Values estimated by a neural network for real and hypothetical materials (not simulated directly):

Compound & Space group & Case & Theory & Ionization energy [eV] \\
\hline
BaLaLuTiO6 & Pc & (010) surface, from the bulk band edges & ML-HSE06 hybrid DFT & 6.63 \\